A fitted model's guesses for real and hypothetical materials (not simulated directly).

Crystal, Functional, Remark, Predicted Eg excluding tail states [eV]
amorphous Ge16Sb20Te40S24, ML-r2SCAN+D3, a learned potential made the glass, 1.25